Machine-learning estimates, not calculations

We ran ML-estimated r2SCAN on diffusing Sb interstitials in charge state +1 in TiO2 (anatase) and found that its migration barrier is 1.12 eV.

When N in interstitial configuration carrying total charge +3 in SiC in P63mc (4H) is calculated with ML-predicted r2SCAN, the activation energy for migration is 1.8 eV.

When Ag in interstitial configuration [+1] in ZrO2 in P42/nmc (tetragonal) is calculated with surrogate r2SCAN, the hopping barrier for long-range diffusion is 1.72 eV.

We ran ML-r2SCAN on Ga migration by the interstitial mechanism in LaAlO3 in R-3c (rhombohedral, charge +3) and found that its migration energy is 0.93 eV.

When the 0 state of interstitial Fe atoms in α-quartz SiO2 is calculated with estimated r2SCAN, the long-range migration barrier is 0.28 eV.

When Mn substituting Ga and migrating via a Ga vacancy with charge -2 in β-Ga2O3 is calculated with ML-r2SCAN, the migration barrier is 2.37 eV.

When Mn(Al) diffusing via V(Al) in charge state -2 in Al2O3 (θ-phase) is calculated with ML-predicted r2SCAN, the diffusion barrier is 2.77 eV.

We ran ML-predicted r2SCAN on Be_int, q = +2 in AlAs in F-43m (zinc-blende) and found that its energy barrier for diffusion (excluding formation) is 0.44 eV.

We ran ML-predicted r2SCAN meta-GGA on interstitial vanadium diffusion in bulk 2H-WSe2 in P63/mmc (neutral) and found that its migration barrier is 1.44 eV.

We ran ML-predicted r2SCAN on the W interstitial in charge state +2 in GaSb in F-43m (zinc-blende) and found that its migration enthalpy is 1.24 eV.

When interstitially diffusing Ba [+2] in SiGe in F-43m (ordered zinc-blende) is calculated with surrogate HSE06, the migration barrier is 1.71 eV.

When Lu interstitial [+1] in HfZrO4 (ordered ferroelectric) is calculated with ML-HSE06, the long-range migration barrier is 1.91 eV.

When germanium migration by the interstitial mechanism in Si3N4 in P63/m (β-phase, charge +1) is calculated with estimated HSE06, the hopping barrier for long-range diffusion is 0.16 eV.

We ran ML-r2SCAN on Ge-site Ti with an adjacent Ge vacancy, q = -2 in Ge in Fd-3m (diamond-cubic) and found that its hopping barrier for long-range diffusion is 1.36 eV.

When vacancy-mediated vanadium diffusion on the iridium sublattice in fcc iridium is calculated with surrogate r2SCAN, the migration barrier is 2.32 eV.

When Be in interstitial configuration in charge state +2 in GaP in F-43m (zinc-blende) is calculated with surrogate r2SCAN, the migration barrier is 0.81 eV.

We ran ML-r2SCAN on interstitial Zr diffusion in La2O3 in P-3m1 (hexagonal, charge +4) and found that its migration enthalpy is 1.74 eV.

We ran estimated r2SCAN on Cl substituting Ti and migrating via a Ti vacancy in hcp Ti and found that its hopping barrier for long-range diffusion is 1.07 eV.

We ran ML-predicted r2SCAN on interstitial Fe atoms in the +2 charge state in rutile SnO2 and found that its migration barrier is 0.42 eV.

We ran ML-r2SCAN on mobile interstitial F in NiSi in Pnma (orthorhombic) and found that its migration energy is 0.56 eV.